Surrogate-model predictions

Compound & Space group & System & Method & Remark & Result \\
\hline
ferroelectric orthorhombic HfO$_2$ & - & beryllium–scandium complex (Be$_\text{i}$–Sc$_\text{Hf}$) & ML-HSE06 & shallow levels aren't counted & (-/3-) level relative to the valence band maximum 5.62 eV \\
β-Ga$_2$O$_3$ & - & tin–phosphorus complex (Sn$_\text{Ga}$–P$_\text{Ga}$) & ML-predicted HSE06 & shallow levels aren't counted & (3+/+) level relative to the valence band maximum 3.27 eV \\
alpha-GaN & - & tungsten–scandium complex (W$_\text{Ga}$–Sc$_\text{Ga}$) & surrogate HSE06 & shallow levels aren't counted & (3+/2+) level relative to the valence band maximum 1.21 eV \\
theta-Al$_2$O$_3$ & - & strontium–indium complex (Sr$_\text{Al}$–In$_\text{Al}$) & estimated HSE06 & shallow levels aren't counted & (0/-) level relative to the valence band maximum 1.22 eV \\
tetragonal TiSrO$_3$ & I4/mcm, tetragonal & cobalt–magnesium complex (Co$_\text{i}$–Mg$_\text{Sr}$) & ML-HSE06 & shallow levels aren't counted & (2+/+) level relative to the valence band maximum 2.19 eV \\
4H-SiC & P63mc & N on C's site next to interstitial Na & surrogate HSE06 & shallow levels aren't counted & (2+/0) level relative to the valence band maximum 2.66 eV \\
wurtzite AlN & P6$_3$mc, hexagonal & selenium–beryllium complex (Se$_\text{N}$–Be$_\text{Al}$) & estimated HSE06 & shallow levels aren't counted & (3+/2+) level relative to the valence band maximum 0.4 eV \\
InGaZnO4 & P2/m & B on Zn's site next to Fe on Zn's site, an ordered alloy & ML-predicted HSE06 & shallow levels aren't counted & (2+/+) level relative to the valence band maximum 1.82 eV \\